Estimates, from a fitted model

# ML-estimated bandgap [eV]; ML-estimated thermal conductivity [W/(cm K)]; ML-estimated tensile modulus [GPa]; ML-estimated compression modulus [GPa]
FeS₀.₇₅Te₀.₂₅: 0.66 0.0353 68 49
AgGeInSe₄: 1.69 0.0080 42.7 34
GaLa₂P₃: 0.75 0.0205 99 74
AgAlGeS4: 3.08 0.0084 53 42
CsAlBr3 (I4/mmm): 3.95 0.0055 14.8 12
Pr₃TeO₆Br₂.₉₇I₀.₀₃: 3.34 0.0128 84 77
InNa₃O₃: 3.15 0.0369 70 58
Mn₃Mg₁.₉Zn₀.₁O₈: 1.76 0.056 193 160
Cl₄PbSn: 3.77 0.0057 26.1 31
CaLi₂Se₄Sn (#23): 2.20 0.0138 39.7 32
GaAsSe4 (P3121): 1.87 0.0150 33.1 22
CoGe₃MoO₉Sr₁₁: 1.23 0.0112 90 68
CdIn₂O₀.₃₂Se₃.₆₈: 1.64 0.0165 42.0 38
BiFTe (#186): 0.75 0.0099 34.5 36
CoFeO₁₄: 2.16 0.0248 28.5 18
PtI: 1.10 0.159 34.8 35
Al0.37In0.63P: 2.23 0.117 98 77
Zn₀.₀₁Mg₀.₉₉Se: 4.68 0.0415 99 63
Eu0.99Ca0.01F2: 3.40 0.0289 82 71
ordered RbAg₈S₅.₅Te₀.₅: 1.15 0.00229 30.9 42
Sr₂Cd₀.₉₅Zn₀.₀₅P₂ (#36): 1.69 0.0153 71 50
Ge₂Rb₂S₆Zn (#140): 3.06 0.0101 32.3 21
Hf₃Na₂O₇: 5.28 0.0330 175 130
Cs₃Sb₀.₂₄Bi₁.₇₆Cl₉: 3.02 0.00298 18.7 14
EuMn₁.₆V₀.₄P₂ (#164): 0.42 0.0361 113 67
CO₁.₈₄S₀.₁₆: 6.98 0.0409 9.9 7.1
C₅H₂O₄Br₂: 2.93 0.0227 13.8 10
K2ZrPbS4: 1.88 0.0101 57 39
IrS3Br0.44Cl10.56: 2.10 0.0124 15.3 11
Yb₁.₅Y₀.₅SO₂: 3.45 0.0450 143 120
Mg₃SbSi: 0.74 0.0226 75 49
Ca₄.₉Sr₀.₁Li₂Sb₆: 0.53 0.0129 55 40